ML-r2SCAN gives PdCa on amorphous HfO2 (remark: a learned potential made the glass; this method failed a lab check) an eWF of 3.3 eV. ML-r2SCAN predicts that Ni3Mn on amorphous HfO2 with 4.5 O/nm² between them (remark: a learned potential made the glass; this method failed a lab check) has an eWF of 5.0 eV. ML-r2SCAN predicts that crystalline Ti₃ZrN₄ deposited on a-HfO₂, interfacial oxygen 7 nm⁻² (remark: a learned potential made the glass; this method failed a lab check) has an eWF of 5.0 eV. ML-r2SCAN predicts that crystalline Rh3Pt on amorphous HfO2 (remark: a learned potential made the glass; this method failed a lab check) has an eWF of 5.0 eV. ML-r2SCAN predicts that WZn deposited on a-ZrO₂ (remark: a learned potential made the glass; this method failed a lab check) has an eWF of 3.9 eV. ML-r2SCAN predicts that ZrPd deposited on a-HfO₂ (remark: a learned potential made the glass; this method failed a lab check) has an eWF of 3.6 eV. ML-r2SCAN gives largely disordered Al₃Ga deposited on a-HfO₂ (remark: a learned potential made the glass; this method failed a lab check) an eWF of 3.5 eV. ML-r2SCAN predicts that largely disordered TiZr deposited on a-HfO₂, interfacial oxygen 2 nm⁻² (remark: a learned potential made the glass; this method failed a lab check) has an eWF of 3.6 eV. ML-r2SCAN predicts that Zn₃Ir deposited on a-SiO₂ (remark: a learned potential made the glass; this method failed a lab check) has an eWF of 3.8 eV. ML-r2SCAN predicts that Ti₃Cd deposited on a-HfSiO₄, interfacial oxygen 7 nm⁻² (remark: a learned potential made the glass; this method failed a lab check) has an eWF of 4.0 eV. ML-r2SCAN predicts that largely disordered Al₃Mg deposited on a-ZrO₂, interfacial oxygen 4.5 nm⁻² (remark: a learned potential made the glass; this method failed a lab check) has an eWF of 3.5 eV. ML-r2SCAN predicts that HfPb deposited on a-HfO₂ (remark: a learned potential made the glass; this method failed a lab check) has an eWF of 3.6 eV. ML-r2SCAN predicts that Hf₃Au deposited on a-SiO₂ (remark: a learned potential made the glass; this method failed a lab check) has an eWF of 3.8 eV. ML-r2SCAN predicts that crystalline Zr₃BiN₄ deposited on a-ZrO₂, interfacial oxygen 7 nm⁻² (remark: a learned potential made the glass; this method failed a lab check) has an eWF of 4.4 eV. ML-r2SCAN predicts that Cr₃V deposited on a-HfO₂ (remark: a learned potential made the glass; this method failed a lab check) has an eWF of 3.9 eV. ML-r2SCAN predicts that crystalline Zr₃MoC₄ deposited on a-HfO₂ (remark: a learned potential made the glass; this method failed a lab check) has an eWF of 4.2 eV. ML-r2SCAN gives largely disordered IrSc on amorphous ZrO2 (remark: a learned potential made the glass; this method failed a lab check) an eWF of 3.7 eV. ML-r2SCAN predicts that crystalline MoZrN₂ deposited on a-SiO₂ (remark: a learned potential made the glass; this method failed a lab check) has an eWF of 3.3 eV. ML-r2SCAN predicts that crystalline HfAlN₂ deposited on a-HfSiO₄ (remark: a learned potential made the glass; this method failed a lab check) has an eWF of 3.8 eV. ML-r2SCAN gives crystalline W₃ZnC₄ deposited on a-ZrO₂, interfacial oxygen 7 nm⁻² (remark: a learned potential made the glass; this method failed a lab check) an eWF of 4.2 eV. ML-r2SCAN predicts that AlSr deposited on a-Al₂O₃ (remark: a learned potential made the glass; this method failed a lab check) has an eWF of 3.3 eV. ML-r2SCAN predicts that crystalline RuNb deposited on a-HfSiO₄, interfacial oxygen 2 nm⁻² (remark: a learned potential made the glass; this method failed a lab check) has an eWF of 4.5 eV. ML-r2SCAN predicts that Au₃Be deposited on a-Al₂O₃ (remark: a learned potential made the glass; this method failed a lab check) has an eWF of 4.4 eV. ML-r2SCAN gives largely disordered Zr₃Ba deposited on a-SiO₂ (remark: a learned potential made the glass; this method failed a lab check) an eWF of 2.9 eV.